{"formula": "LaAu3Fe4O12", "sg": "Im-3", "case": "absolute temperature 300 K", "xc": "ML-r2SCAN", "heat-capacity-weighted mean anharmonic linewidth relative to frequency (%)": 1.45}